Formula, Space group, Case, Theory, Remark, Result
"SiZrHfOxNy glass (Si:Zr:Hf = 57:32:11, O:N = 81:19)", -, -, ML-DFT-r2SCAN, a learned potential made the glass, static relative permittivity 10.9
Ga2InAl3Sb6, P-4m2, antimony-on-gallium antisite defect (Sb_Ga), ML-DD-RSH-CAM, further charges may be stable, (+1/0) charge transition level above the VBM 0.82 eV
(2 1 0)-oriented ZnTa3 surface, Pm-3n, -, ML-DFT-PBEsol, -, workfunction 4.27 eV
Sr2Au4Zn3Ga, P-4m2, -, ML-DFT-r2SCAN, -, plasma energy ħω_p 4.77 eV
BaCaLu2Ga2S8, C2/c, at 300 K, ML-r2SCAN+rVV10, -, monoisotopic lattice thermal conductivity 1.50 W m-1 K-1
CaTe (100) [Fm-3m] on top of CaGeN2 (001) [I-42d], -, -, ML-r2SCAN+rVV10 with HSE06 band edges, -, barrier height for holes going from CaTe to CaGeN2 0.90 eV
ScSr2TaN4, Pmn21, -, ML-DFT-r2SCAN, -, effective mass (holes) 1.89 m_0
ZnPt3Pd2, Fddd, -, ML-DFT-r2SCAN, -, predicted bandgap 0.00 eV